Estimates, from a fitted model

# ML-estimated highest zone-center phonon frequency [THz]; ML-estimated rigidity modulus [GPa]; ML-estimated coefficient of thermal conductivity [W m⁻¹ K⁻¹]; ML-estimated Debye temperature Θ_D [K]
Gd3Y9P2O23 = 26 64 2.20 470
LiBi(MoO4)2 = 28 31.3 1.44 310
MgMnLu₂Se₆ = 8.1 25.0 1.39 220
TaGeP = 12 109 14.6 440
HoSbO4 = 23 71 5.3 420
Ir₀.₉₇Co₀.₀₃O₂ = 23 97 81 440
Ti₂NaKO₅ = 26 37.9 2.18 460
Sn₆IrO₈ = 21 37.4 3.01 290
DyGdSb₂O₈ = 23 61 4.47 400
Cd₀.₇Ba₀.₃F₂ = 12 26.4 1.62 290
Mg₅P₃H = 23 37.0 3.93 480
FeSb₃O₉ = 25 99 13.2 550
Ga₀.₀₃In₀.₉₇H₁.₉₆N₀.₀₂ = 58 11.5 2.86 220
Cr1.7B0.3Te3 = 14 22.1 1.45 200
ZrCaSO₆ = 33 43.7 3.71 480
KLu₀.₈Sc₀.₂S₂ = 9.3 31.7 2.80 290
K3ScCl6 = 9.6 9.3 1.42 230
SrGd2PdO5 = 20 67 2.03 370
CrZnO₄ = 28 38.0 3.52 430
Ge₀.₂₅Si₀.₇₅C = 26 185 129 970
HfAs2 = 7.4 73 4.65 350
K2NiSb2O7 = 24 34.1 2.95 350
PdBr = 7.2 11.5 8.1 160
TaSrF₇ = 20 26.9 1.47 300
Mg2Tc2O7 = 23 73 5.4 570
Cs₃Mn₀.₉₅Cu₀.₀₅F₇ = 17 10.0 0.84 180
K2Ru12Sn7 = 9.2 53 7.3 260
CeGeSbO6 = 22 65 5.9 460
Mo₄Cs₂O₁₃ = 31 15.0 1.71 220
NaFeS2O8 = 38 30.9 3.56 440
IrN₁₂ = 70 9.8 5.1 220
GdFe₃B₄S₁₂ = 26 26.9 2.44 340